compound; space group; functional; estimated band gap [eV]
Cu2F6Zr; Pa-3, #205; ML-HSE; 3.18